Surrogate-model predictions

ML-predicted HSE06 gives the In_C-Ti_Si complex in 4H-SiC (remark: shallow levels aren't counted) a E_C − ε(0/-1) of 1.43 eV.
estimated HSE06 predicts that P on the O site paired with Si in place of one Hf atom in HfZrO4 (Pc) (an ordered alloy) (remark: shallow levels aren't counted) has a transition level below conduction band (+3/+1) of 2.75 eV.